Please note that all values here are machine-learned estimates of the indicated method's results, not actual calculations or measurements. Some random noise has been added.

ML-estimated r2SCAN+rVV10 predicts the relaxed film-substrate work of separation for a film of Tl(0001) on Ti-ended Ti2AlC(0001) with 5.5e14 C atoms per square centimetre at the interface (remark: this method has passed no lab check, and failed one on pairs that react) to be 2.0 J m-2.
System: the NiAl(110)-on-CoSi2(111) interface carrying 0.44 ML of Cl (remark: not checked against measurements); functional: ML-estimated r²SCAN; work of separation (relaxed, with the impurity staying on whichever surface gives the lower energy): 0.13 J m-2.
With the ML-estimated r²SCAN functional, the work of separation for Sb(0001) bonded to AlN(11-20) with Cl at an areal density of 7.5 nm^-2 in between (remark: not checked against measurements) works out to about 0.21 J m-2.
In the ML-estimated r²SCAN description of the Cu(001)/VSi-ended V3Si(001) stack with an amount of Cl equivalent to 0.46 ML between the layers (remark: not checked against measurements), the relaxed adhesion energy (work per area to split the interface, minimized over which surface keeps the impurity) is about 0.5 J m-2.
ML-estimated r²SCAN predicts the impurity-modified work of separation for the Sb(0001)-on-corundum-structured Al2O3(0001) interface carrying 13.1 F atoms per square nanometre (remark: not checked against measurements) to be about 1.0 J m-2.
The ML-estimated r2SCAN+rVV10 number for the work of separation after relaxation of Mg(0001)/TiN(001) with 12.2 atoms of O per square nanometre between film and substrate (remark: this method has passed no lab check, and failed one on pairs that react) is 2.2 J m-2.
With exchange and correlation described by ML-estimated r²SCAN, the relaxed interfacial work of separation for Sc(0001) deposited over O impurities at 3.0e14 cm⁻² on Si2N2O(110) (remark: not checked against measurements) is 2.23 J m-2.
The table lists the ML-estimated r²SCAN relaxed work of separation (cost per unit area of detaching the film, with the impurity on the more favourable face) for the interface between Sn(100) and Ta2O5(100) containing N at 3.7 atoms per nm² (remark: not checked against measurements) as about 0.40 J m-2.
What does ML-estimated r2SCAN+rVV10 give for the work of separation (relaxed, with the impurity staying on whichever surface gives the lower energy) of the Pt(111)/Al2SiO5(001) interface with a sheet density of 1.2e15 B atoms per cm² (remark: this method failed a lab check: a work of adhesion's change between two substrates)? 1.7 J m-2.
The interfacial work of separation for the Pt(001)/MgO(110) junction incorporating 10.0 atoms of C per square nanometre (remark: this method failed a lab check: a work of adhesion's change between two substrates), according to ML-estimated r2SCAN+rVV10, is 1.7 J m-2.
Result for the W(110)/TiC(001) junction incorporating 9.5 atoms/nm² of C (remark: this method has passed no lab check, and failed one on pairs that react), ML-estimated r2SCAN+rVV10 level, relaxed work of separation (cost per unit area of detaching the film, with the impurity on the more favourable face): 3.8 J m-2.
For AlF3(01-12) coated with Al(111), with Si impurities at 4.9e14 cm⁻² at the boundary (remark: this method failed a lab check: a work of adhesion's change between two substrates), the relaxed work of separation (cost per unit area of detaching the film, with the impurity on the more favourable face) at the ML-estimated r2SCAN+rVV10 level of theory is 0.68 J m-2.
Method: ML-estimated r2SCAN+rVV10; property: separation energy per unit area (after relaxation, impurity kept on the side that minimizes the energy); structure: the Ni(111)/corundum-structured Ga2O3(0001) interface after the addition of 4.7e14 P atoms per square centimetre (remark: this method failed a lab check: a work of adhesion's change between two substrates); value: about 1.3 J m-2.
According to ML-estimated r2SCAN+rVV10, the relaxed work of separation (cost per unit area of detaching the film, with the impurity on the more favourable face) for the Cu(001)/Si2N2O(010) boundary decorated with 9.9e14 atoms/cm² of N (remark: this method failed its lab check) equals 1.0 J m-2.
For reference, the ML-estimated r²SCAN relaxed separation work for an overlayer of Tl(0001) on Ti-ended Ti2AlN(0001) with 5.0e14 atoms/cm² of Si at the buried interface (remark: not checked against measurements) is about 1.30 J m-2.
Estimated relaxed interfacial work of separation for an interface holding 7.6e14 O atoms per square centimetre between Cu(001) and Ta-ended TaB2(0001) (remark: not checked against measurements) (ML-estimated r²SCAN): 1.3 J m-2.
According to ML-estimated r²SCAN, the work of separation for the interface between Ag(001) and W-ended WC(0001) containing N at a dose of 6.8e14 cm^-2 (remark: not checked against measurements) equals about 1.6 J m-2.
For the relaxed adhesion energy (work per area to split the interface, minimized over which surface keeps the impurity) of Rh(111) bonded to LaAlO3(10-10) with N at a dose of 7.9e14 cm^-2 in between (remark: not checked against measurements), ML-estimated r²SCAN yields about 0.7 J m-2.
